Estimated by a model fitted to DFT

{"formula": "Mo₃Ga(111) [Pm-3n]/V₃Ge(111) [Pm-3n] interface", "xc": "estimated r2SCAN+rVV10", "work per unit area to separate the interface into two free surfaces [J m⁻²]": 5.65}